## Pt24Ru3Mg3Y (C2/m)
ML-DFT-r2SCAN results
solar-weighted absorptance of an optically thick sample: 28 %

## HfCr2Li3S6 (P4/mmm)
ML-DFT-r2SCAN results
remark: probably metallic, and in good metals electrons carry most of the heat
glass limit of κ_lat: 1.0 W/m-K

## HgTlLiF4 (P21/m)
ML-DFT-HSE06 results
estimated lowest direct energy gap with spin–orbit effects: 3.7 eV

## AgZnSb (Aem2)
ML-DFT-r2SCAN results
ħω_p (max): 2.0 eV

## BiSbO2S (Pnma), T = 300 K
ML-DFT-r2SCAN results
4ph percentage of the scattering rate of heat-carrying modes: 13

## Au2O(SeO3)2 (Pba2)
ML-r2SCAN+rVV10 results
frequency of the highest longitudinal optical (LO) mode at the Γ point: 844 cm^-1

## V3TaAg4O12 (P3m1), T = 300 K
ML-DFT-r2SCAN results
wavenumber below which vibrational modes carry 90% of the heat current: 372 cm^-1

## GaCuFeBi (P2/m)
ML-DFT-r2SCAN results
R(633 nm): 58 %

## Ta2SrCs2O7 (C2/m)
ML-r2SCAN+SOC results
band gap Eg including spin-orbit coupling (r2SCAN): 2.7 eV

## InMnRbBr4 (P21/m)
ML-r2SCAN+U+rVV10 shifted to the HSE06 gap results
photon energy at which the direct absorption coefficient reaches 10 μm⁻¹: 4.2 eV

## Au6Ag8Al2Sr3Ba (I4mm)
ML-DFT-r2SCAN results
imaginary part of the interband dielectric function at 1.25 eV: 27

## Rb2PuF6 (I213)
ML-r2SCAN shifted to the HSE06 gap results
estimated absorption onset relative to the band gap: 1.52 eV